# Machine-learning estimates for possibly hypothetical materials (not simulated directly)

| compound | space group | system | theory | remark | result |
|---|---|---|---|---|---|
| monoclinic HgMoO2(SO3)2 | C2/m, no. 12 | - | ML-HSE06 | - | predicted electronic band gap 1.92 eV |
| orthorhombic Ca6Ir2Ag | Immm, no. 71 | Ag–Ir antisite pair, charge: 0 | ML-r²SCAN | - | energy cost of swapping two nearby atoms 0.36 eV |
| Ba0.5Sr0.5Zr0.25Hf0.75O3/KTa0.25Nb0.75O3 on SrSnO3(001) | - | - | an ML model of a dielectric-dependent hybrid+SOC | this method failed a lab check | conduction band lineup (second layer measured from the first layer) -2.46 eV |
| rhombohedral W2Tc5Ge2 | R-3m, no. 166 | - | ML-r²SCAN | - | predicted electronic band gap 0.00 eV |
| monoclinic Fr6GaSb3 | P21/m, no. 11 | - | ML-r2SCAN+rVV10 | - | bulk modulus K 14.6 GPa |
| monoclinic LiTh6Os4(010) surface | Cc, no. 9 | - | ML-r²SCAN | - | ionization potential 3.17 eV |
| amorphous SiO2/HfO2 stack with a layer of zirconium oxide at a cation areal density of 3.6×10¹⁴ cm⁻² | - | - | ML-r²SCAN | a learned potential made the glass; this method failed a lab check; the HfO2 is largely crystalline | V_t shift -0.091 V |
| GeSiTe3 | P-1 | - | ML-DD-RSH-CAM with spin-orbit coupling | - | predicted electronic band gap 1.58 eV |
| NbPd3 on a gallium nitride (10-10) substrate | - | - | ML-r²SCAN | - | interface energy per unit area 1.33 J/m² |
| NaBa4Sb3O12 | Im-3m | - | ML-r²SCAN | - | average electron effective mass 0.39 m_e |
| hexagonal SmZr3Sc21GaPd | P-62m, no. 189 | - | ML-r²SCAN | - | intrinsic resistivity at 300 K 171 μΩ·cm |
| In0.25Ga0.75As0.75Sb0.25/In0.25Al0.75As on GaP0.3125Sb0.6875(001) | - | - | ML-HSE06+SOC | this method failed a lab check | conduction band lineup (second layer measured from the first layer) 0.65 eV |
| triclinic Ba2CeWO6 | P-1, no. 2 | - | ML-r2SCAN+U | - | hole effective mass 5.8 m_e |
| trigonal SrNiTeO6 | P312, no. 149 | - | ML-r²SCAN | - | enthalpy of formation -1.62 eV/atom |
| monolayer arsenene on Au(110) | - | - | ML-r2SCAN+rVV10 | - | rigid work of separation 1.00 J/m² |
| SnPb3O8 | Immm | Pb vacancy, in the growth that favours it most | ML-r2SCAN with HSE06 band edges | further charges may be stable | formation energy with the Fermi level at midgap 4.95 eV |